Within ML-DFT (r2SCAN), a neutral Sn-site vacancy in trigonal AgSn2Zr (space group P-3m1, trigonal) is found to have a ΔM_tot per vacancy of 0.000 μB.
A neutral N vacancy in CsVN2 (space group Fd-3m) was studied in ML-DFT (r2SCAN), where its ΔM_tot per vacancy equals 0.074 μB.
A neutral Pb-site vacancy in hexagonal Hf2InPb (space group P63/mmc, hexagonal) was studied in ML-DFT (r2SCAN), where its ΔM_tot per vacancy equals 0.003 μB.
A neutral N-site vacancy in orthorhombic N4ScYZr2 (space group Imma, orthorhombic) was studied in ML-DFT (r2SCAN), where its ΔM_tot per vacancy equals 0.000 μB.
A neutral Ga-site vacancy in tetragonal Al4Ga2O (space group I4/mmm, tetragonal) was studied in ML-DFT (r2SCAN), where its ΔM_tot per vacancy equals -0.002 μB.
Within ML-DFT (r2SCAN), a neutral O-site vacancy in cubic HgN2O6 (space group Pa-3, cubic) is found to have a ΔM_tot per vacancy of -0.003 μB.
A neutral Zr vacancy in ZrRhAs (space group F-43m) was studied in ML-DFT (r2SCAN), where its ΔM_tot per vacancy equals 0.346 μB.
Within ML-DFT (r2SCAN), a neutral Fe-site vacancy in tetragonal Fe3Rh4Sc (space group P4/mmm, tetragonal) is found to have a ΔM_tot per vacancy of -3.061 μB.
Within ML-DFT (r2SCAN), a neutral Al-site vacancy in rhombohedral Al2Sr3 (space group R-3, rhombohedral) is found to have a ΔM_tot per vacancy of 0.003 μB.
Within ML-DFT (r2SCAN), a neutral Nb-site vacancy in cubic NbPt3 (space group Pm-3m, cubic) is found to have a ΔM_tot per vacancy of -0.553 μB.
A neutral Fe-site vacancy in hexagonal Fe2Hf5 (space group P63/mmc, hexagonal) was studied in ML-DFT (r2SCAN), where its ΔM_tot per vacancy equals 0.783 μB.
A neutral La vacancy in La6CoCu4Ir5 (space group Pnma) was studied in ML-DFT (r2SCAN), where its ΔM_tot per vacancy equals 0.003 μB.
Within ML-DFT (r2SCAN), a neutral Cu vacancy in Hf3Rh2CuInSn2 (space group Cm) is found to have a ΔM_tot per vacancy of -0.001 μB.
A neutral O-site vacancy in rhombohedral B2NaNb4O16Sr3 (space group R-3, rhombohedral) was studied in ML-DFT (r2SCAN), where its ΔM_tot per vacancy equals 0.024 μB.
A neutral N-site vacancy in triclinic As3NS3SeY8 (space group P1, triclinic) was studied in ML-DFT (r2SCAN), where its ΔM_tot per vacancy equals 0.002 μB.
Within ML-DFT (r2SCAN), a neutral O vacancy in Sc5Si2BO13 (space group Pm) is found to have a ΔM_tot per vacancy of -0.002 μB.